Estimated by a model fitted to DFT

tetragonal AlInP₂(112) [zincblende (110)]/scheelite-type SrZnF₄(001) by surrogate r2SCAN+rVV10 → ideal work of separation (W_sep) 0.95 J/m²
tetragonal TiAl₃(101)/cubic FeNi₃(111) by surrogate r2SCAN+rVV10 → ideal work of separation (W_sep) 3.86 J/m²
cotunnite-type BaH₂(001)/tetragonal Bi₂O₂Se(112) by surrogate r2SCAN+rVV10 → ideal work of separation (W_sep) 0.92 J/m²
tetragonal Sn(100)/rhombohedral SbI₃(0001) by surrogate r2SCAN+rVV10 (remark: this method failed a lab check: work of separation) → ideal work of separation (W_sep) 0.32 J/m²
hexagonal LaCu₂(101̄0)/cubic LaRh₂(110) by surrogate r2SCAN+rVV10 → ideal work of separation (W_sep) 3.17 J/m²
Pm-3n Mo3Ge(100) on I4/mmm ZrH2(101) by surrogate r2SCAN+rVV10 → ideal work of separation (W_sep) 2.73 J/m²
cubic ZrRu(110)/TaN(101̄0) [P6̄m2] by surrogate r2SCAN+rVV10 → ideal work of separation (W_sep) 3.24 J/m²
cubic Laves phase MgCu₂(111)/face-centered cubic Rh(111) by surrogate r2SCAN+rVV10 → ideal work of separation (W_sep) 4 J/m²
CoO-ended PtCoO₂(011̄1)/Be(0001) interface by surrogate r2SCAN+rVV10 (remark: this method has passed no lab check, and failed one on pairs that react) → separation work 2.53 J/m²
P-6m2 ZrTe(10-11) on Pnma NiSi(001) by surrogate r2SCAN+rVV10 → ideal work of separation (W_sep) 2.6 J/m²
Au(001) on Ni2Si(100) (Co2Si structure) by surrogate r2SCAN+rVV10 (remark: this method has passed no lab check, and failed one on pairs that react) → separation work 2.68 J/m²
face-centered cubic Au(110)/hexagonal Ti(0001) by surrogate r2SCAN+rVV10 → ideal work of separation (W_sep) 4.12 J/m²
rhombohedral Bi₃Se₄(0001)/B32 LiGa(111) by surrogate r2SCAN+rVV10 → ideal work of separation (W_sep) 1.03 J/m²
TiO₂(100) [P4₂/mnm]/orthorhombic AlTaO₄(010) by surrogate r2SCAN+rVV10 → ideal work of separation (W_sep) 1.09 J/m²
orthorhombic Y₃Ge₅(011)/rhombohedral Ni₃S₂(101̄1) by surrogate r2SCAN+rVV10 → ideal work of separation (W_sep) 1.65 J/m²
cubic TiC(100)/tetragonal Sm₂O₂Te(101) by surrogate r2SCAN+rVV10 (remark: this method failed a lab check: work of separation) → ideal work of separation (W_sep) 0.93 J/m²
fluorite-type PtIn₂(111)/FeB-type ZrGe(001) by surrogate r2SCAN+rVV10 → ideal work of separation (W_sep) 1.69 J/m²
hexagonal MgB₂(101̄1)/monoclinic CuAl(112̄) by surrogate r2SCAN+rVV10 → ideal work of separation (W_sep) 2.51 J/m²
tetragonal TiSb₂(112)/tetragonal TiAl₃(101) by surrogate r2SCAN+rVV10 → ideal work of separation (W_sep) 2.35 J/m²
orthorhombic Pt₂Ge₃(100)/tetragonal La₂O₂Te(101) by surrogate r2SCAN+rVV10 (remark: this method failed a lab check: work of separation) → ideal work of separation (W_sep) 1.15 J/m²
fcc Cu(111)/SiO₂(001) [P4₁2₁2] by surrogate r2SCAN+rVV10 (remark: this method failed a lab check: work of separation) → ideal work of separation (W_sep) 1.47 J/m²
P63/mmc Tm(10-10) on P2/c GdTaO4(001) by surrogate r2SCAN+rVV10 (remark: this method failed a lab check: work of separation) → ideal work of separation (W_sep) 2.25 J/m²
CoSi(110)/Ba(110) interface by surrogate r2SCAN+rVV10 (remark: this method has passed no lab check, and failed one on pairs that react) → separation work 2.17 J/m²
Pa-3 PdAs2(110) on Pm-3m YPt3(110) by surrogate r2SCAN+rVV10 → ideal work of separation (W_sep) 3.32 J/m²
orthorhombic LaRh(010)/chalcopyrite AgInTe₂(001) by surrogate r2SCAN+rVV10 (remark: this method failed a lab check: work of separation) → ideal work of separation (W_sep) 1.92 J/m²
Zn(0001) on SnO(001) (litharge structure) by surrogate r2SCAN+rVV10 (remark: this method failed a lab check: a work of adhesion's change between two substrates) → separation work 0.41 J/m²
Fm-3m Co2MnSi(110) on P63/mmc Zr(0001) by surrogate r2SCAN+rVV10 → ideal work of separation (W_sep) 4.26 J/m²
cubic PbS(100)/orthorhombic YF₃(010) by surrogate r2SCAN+rVV10 → ideal work of separation (W_sep) 0.34 J/m²
face-centered cubic Pb(100)/orthorhombic RuSb₂(110) by surrogate r2SCAN+rVV10 (remark: this method failed a lab check: work of separation) → ideal work of separation (W_sep) 1.06 J/m²
hexagonal NbAu₂(101̄0)/tetragonal CuGaSe₂(101) by surrogate r2SCAN+rVV10 (remark: this method failed a lab check: work of separation) → ideal work of separation (W_sep) 2.3 J/m²
rhombohedral MgB₉N(0001)/ilmenite-type CaSnO₃(0001) by surrogate r2SCAN+rVV10 → ideal work of separation (W_sep) 0.94 J/m²
M-GdNbO₄(110)/cubic antiperovskite Ca₃PN(110) by surrogate r2SCAN+rVV10 → ideal work of separation (W_sep) 1.59 J/m²